Approximate values: calculated results with some random noise added.

Q: What is the approximate r2SCAN (VASP, on a learned potential's structure, cutoff ev: 450, mesh ang: 32, semicore: True) segregation energy per defect for a (11-22) GB in Ru with C inserted in interstice 3? A: 0.1 eV.
Estimated upper bound on the migration barrier (in all three dimensions) for interstitial boron (B_i) diffusion in wurtzite zinc oxide (P6_3mc, triply positive) (approximate DFT-r2SCAN): about 1.0 eV.
For reference, the approximate r2SCAN (VASP, relaxed) shift of the electron barrier for a-Ti0.62(Si,Ge)0.38/Si0.5Ge0.5 contact sample no. 1 with Ga_Ge at film site no. 10 (8 Ti + 1 Si coordination) is about -0.17 eV.
Approximate r2SCAN (VASP, unrelaxed, cutoff ev: 500, datasets: semicore) shift of the electron barrier for the a-Ti0.50(Si,Ge)0.50/Si0.5Ge0.5 interface with S replacing Si in the amorphous film (site 1, neighboring 3 Ge and 1 Si, wide sample 6): -0.26 eV.
If approximate r2SCAN with HSE06 band edges is used for the Si(110)/Ni2Si interface (remark: this method failed its lab check), the resulting hole barrier is about 0.24 eV.
The short answer is that the approximate DFT-r2SCAN segregation energy (from the interior of In0.5Ga0.5P) for substitutional S on the P site at the In0.5Al0.5P/In0.5Ga0.5P(001) interface (sheet concentration of 1.55×10¹⁴ atoms/cm²) is about 0.03 eV.
According to approximate DFT-HSE06, the binding energy (positive if they attract) (between neutral defects) for a vacancy of Ga next to interstitial H in InGaZnO4 (P2/m, an ordered alloy) (remark: the host may rearrange around v_Ga–H_i(0); the host may rearrange around v_Ga(0); v_Ga can rearrange into a lower defect) equals 2.90 eV.
The predicted binding energy (positive if they attract) (between neutral defects) for the (Si_Zr–V_Zr) defect complex in baddeleyite (zirconia) (remark: the host may rearrange around Si_Zr–v_Zr(0); the host may rearrange around v_Zr(0); v_Zr can rearrange into a lower defect), using approximate DFT-HSE06, is about 1.1 eV.
Next is the β-Al1.5In0.25Ga0.25O3/β-Ga1.25Al0.75O3 interface grown on β-Al0.75Ga1.25O3(−201) (remark: this method failed a lab check: barrier for holes), where approximate dielectric-dependent hybrid + SOC puts the hole barrier from the first layer into the second at -0.05 eV.
In this work, the hole barrier from the first layer into the second for the Ga0.0625Al0.9375P/GaP interface grown on GaP(001) at the approximate HSE06 + SOC level is -0.7 eV.
We consider Nb migration by the vacancy mechanism in Au (Fm-3m, fcc, on Au's site, paired with a vacancy of Au), for which the approximate DFT-r2SCAN top of the highest hop in which the guest moves is about 1.30 eV.
Approximate DFT-r2SCAN | substitutional Se on the N site at the AlN/GaN(0001) interface (sheet concentration of 2.85×10¹⁴ atoms/cm²) | segregation energy (from the interior of AlN) | about -0.99 eV
The predicted binding energy (positive if they attract) (Fermi level at mid-gap) for the (F_O–H_i) defect complex in ordered Hf0.5Zr0.5O2 (Pc, atomically ordered alloy), using approximate DFT-HSE06, is -0.12 eV.
